{"compound": "Mo4Ta3Sb", "space_group": "R3", "method": "ML-r²SCAN", "LSPR quality factor −ε′/ε″ (λ = 633 nm)": 0.00}
{"compound": "Sr2Mn9Ni3Pd3Au", "space_group": "Cmmm", "method": "ML-r²SCAN", "LSPR quality factor −ε′/ε″ (λ = 633 nm)": 0.10}